Machine-learning estimates, not calculations

Compound	Method	Remark	Work of separation [J/m²]
Ta3N5(110)/Ta2O5(110) interface	surrogate r2SCAN+rVV10	-	1.4
Cd(0001) on ScN(001) (rock salt structure)	surrogate r2SCAN+rVV10	this method failed its lab check	0.7
Im-3m Nb(111) on P3121 IrGe4(0001)	surrogate r2SCAN+rVV10	-	4.2
ScRh3(100)/RuO2(110) interface	surrogate r2SCAN+rVV10	-	3.5
MoC(10-10)/BeTe(100) interface	surrogate r2SCAN+rVV10	this method failed a lab check: work of separation	1.5
YAg(111)/NiCl2(0001) interface	surrogate r2SCAN+rVV10	this method failed a lab check: work of separation	0.5
CrB(010)/HfB2(0001) interface	surrogate r2SCAN+rVV10	-	5.6
Pt(110)/W5Si3(110) interface	surrogate r2SCAN+rVV10	-	5
P-3m1 Co2AlSi2(0001) on P63/mmc ScAl3C3(0001)	surrogate r2SCAN+rVV10	this method failed a lab check: work of separation	1.9
hexagonal NbN(10-12)/monoclinic HfO2(11-1) interface	surrogate r2SCAN+rVV10	this method failed a lab check: work of separation	2.4
La(111) in contact with ZrC(110)	surrogate r2SCAN+rVV10	this method has passed no lab check, and failed one on pairs that react	3.4
Nb(110)/TaB2(10-11) interface	surrogate r2SCAN+rVV10	-	4.2
IrO2(101)/AgInSe2(101) interface	surrogate r2SCAN+rVV10	this method failed a lab check: work of separation	1.1
Mo2GaC(0001)/NbRu(111) interface	surrogate r2SCAN+rVV10	-	5.2
Fm-3m Co2MnAl(100) on I-42m Cu2WS4(001)	surrogate r2SCAN+rVV10	this method failed a lab check: work of separation	1.5
Rh(111) on W-ended W2B(001) (CuAl2 structure)	surrogate r2SCAN+rVV10	this method has passed no lab check, and failed one on pairs that react	6.3
YNi2(110)/Lu2WO6(001) interface	surrogate r2SCAN+rVV10	this method failed a lab check: work of separation	2.7
Mn2Au(110)/MgGeP2(001) interface	surrogate r2SCAN+rVV10	this method failed a lab check: work of separation	1.9
bcc W(110)/RbLaSe2(0001) interface	surrogate r2SCAN+rVV10	this method failed a lab check: work of separation	0.3
YSi(010)/GaP(110) interface	surrogate r2SCAN+rVV10	this method failed a lab check: work of separation	1.5
NiAl(110)/BaTe2(112) interface	surrogate r2SCAN+rVV10	this method failed a lab check: work of separation	1
Fe(110)/Pd3Sn(111) interface	surrogate r2SCAN+rVV10	-	3.7
FeAl6(001)/CsS(011) interface	surrogate r2SCAN+rVV10	this method failed a lab check: work of separation	0.9
CoB(210)/TiAl(001) interface	surrogate r2SCAN+rVV10	-	5.2
Cmcm BaZnOS(010) on Pnma Sb2Se3(100)	surrogate r2SCAN+rVV10	-	0.3
NbPd3(001)/Cr3Si(100) interface	surrogate r2SCAN+rVV10	-	4.7
Mo(110) in contact with Ti5Si3(10−10)	surrogate r2SCAN+rVV10	this method has passed no lab check, and failed one on pairs that react	4.6
ZrB12(100)/TaN(10-11) (P-62m) interface	surrogate r2SCAN+rVV10	-	3.4
TiAl(101) in contact with Sc-terminated ScB2(0001)	surrogate r2SCAN+rVV10	this method has passed no lab check, and failed one on pairs that react	3.1
LaRu2(100)/BaO(100) interface	surrogate r2SCAN+rVV10	this method failed a lab check: work of separation	1.8
ZrTe2(0001)/Ba2PCl(0001) interface	surrogate r2SCAN+rVV10	this method failed a lab check: work of separation	0.2
MoP(10-10)/c-BN(100) interface	surrogate r2SCAN+rVV10	this method failed a lab check: work of separation	1.5